These calculated values have been blurred a little, so none is exact

{"formula": "HfO2", "case": "-5 state of La(Hf) diffusing via V(Hf), polar orthorhombic", "xc": "approximate HSE06", "remark": "The r2SCAN search in 96 sites also met a path whose top is at only about 2.7 eV", "long-range migration barrier (within the (0 1 0) plane) [eV]": 3.09}